Estimates from a network trained on simulations for known or invented materials (not calculations)

## In9Si2Sn2BiAu4 (R3m)
ML-r2SCAN meta-GGA results
plasma frequency ω_p: 4.3 eV

## glassy 60.2ZnO–13.6B2O3–26.1SiO2 (mol%)
ML-r2SCAN+rVV10 results
remark: a learned potential made the glass
elastic modulus (E): 71 GPa